Estimated by a model fitted to DFT

Q: What does estimated r2SCAN+rVV10 give for I41/amd Sn(110) on R-3m Sr2NBr(10-14) (remark: this method failed a lab check: work of separation)?
A: The W_sep is 0.87 J/m².

Q: What does estimated r2SCAN+rVV10 give for monoclinic BiO₂ (111) covered by 3C-Ag (111) (remark: this method failed a lab check: work of separation)?
A: The W_sep is 1.83 J/m².

Q: What does estimated r2SCAN+rVV10 give for cubic ThO₂ (111) covered by cubic Ge (100)?
A: The W_sep is 0.73 J/m².

Task: estimate the estimated r2SCAN+rVV10 result for trirutile-type Bi₂MgO₆ (100) covered by cubic Ir (100) (remark: this method failed a lab check: work of separation).
Answer: W_sep 3.47 J/m²

Task: estimate the estimated r2SCAN+rVV10 result for cubic InP (111)A covered by rhombohedral RbTbSe₂ (0001).
Answer: W_sep 0.33 J/m²

Task: estimate the estimated r2SCAN+rVV10 result for Pnma GdGaO3(001) on I-42d CuInS2(110).
Answer: W_sep 1.32 J/m²

Q: What does estimated r2SCAN+rVV10 give for TiAl3-type NbGa₃ (112) covered by hexagonal ScB₂ (0001)?
A: The W_sep is 4.07 J/m².

Task: estimate the estimated r2SCAN+rVV10 result for hexagonal perovskite Ba₅Ta₄O₁₅ (0001) covered by MAX-phase Ti₂GaN (0001) (remark: this method failed a lab check: work of separation).
Answer: W_sep 0.6 J/m²

Q: What does estimated r2SCAN+rVV10 give for Mg(0001) on C(110) (diamond structure) (remark: this method failed its lab check)?
A: The W_sep is 2.89 J/m².

Q: What does estimated r2SCAN+rVV10 give for tetragonal TeO₂ (110) covered by 3C-Ag (111) (remark: this method failed a lab check: work of separation)?
A: The W_sep is 0.58 J/m².

Q: What does estimated r2SCAN+rVV10 give for Be (0001) on top of WB (110) (remark: this method has passed no lab check, and failed one on pairs that react)?
A: The W_sep is 3.22 J/m².

Q: What does estimated r2SCAN+rVV10 give for rhombohedral KLuS₂ (10-14) covered by trigonal BaMg₂As₂ (0001)?
A: The W_sep is 0.8 J/m².

Task: estimate the estimated r2SCAN+rVV10 result for hexagonal MoN (11-20) covered by orthorhombic CaAg (001).
Answer: W_sep 2.12 J/m²

Q: What does estimated r2SCAN+rVV10 give for P63/mmc RhTe(10-11) on Pm-3m ZrIr3(100)?
A: The W_sep is 3.21 J/m².

Q: What does estimated r2SCAN+rVV10 give for TiO₂ (101) [I4₁/amd] covered by hexagonal Ti (0001) (remark: this method failed a lab check: work of separation)?
A: The W_sep is 3.31 J/m².

Q: What does estimated r2SCAN+rVV10 give for wolframite-type ZnWO₄ (010) covered by trirutile-type MgTa₂O₆ (101)?
A: The W_sep is 0.89 J/m².

Q: What does estimated r2SCAN+rVV10 give for orthorhombic SrCaSn (100) covered by cubic HfC (100) (remark: this method failed a lab check: work of separation)?
A: The W_sep is 0.91 J/m².

Q: What does estimated r2SCAN+rVV10 give for Hf(0001) on YTaO4(010) (M′-fergusonite structure) (remark: this method failed a lab check: a work of adhesion's change between two substrates)?
A: The W_sep is 1.75 J/m².

Q: What does estimated r2SCAN+rVV10 give for tetragonal AcOBr (001) covered by tetragonal Y₂Ge₂O₇ (001)?
A: The W_sep is 0.53 J/m².

Q: What does estimated r2SCAN+rVV10 give for rhombohedral Sb₂Te₃ (0001) covered by tetragonal FeGa₃ (111)?
A: The W_sep is 0.86 J/m².

Q: What does estimated r2SCAN+rVV10 give for P63/mmc TaS2(0001) on C2/m NbSb2(20-1)?
A: The W_sep is 0.58 J/m².

Task: estimate the estimated r2SCAN+rVV10 result for 4H-CdBr₂ (0001) covered by rhombohedral Bi (01-15) (remark: this method failed a lab check: work of separation).
Answer: W_sep 0.18 J/m²

Q: What does estimated r2SCAN+rVV10 give for face-centered cubic Au (100) covered by cubic PtSn₂ (111)?
A: The W_sep is 1.77 J/m².

Task: estimate the estimated r2SCAN+rVV10 result for orthorhombic ThSe₂ (100) covered by CsCl-type TiTc (100) (remark: this method failed a lab check: work of separation).
Answer: W_sep 2.35 J/m²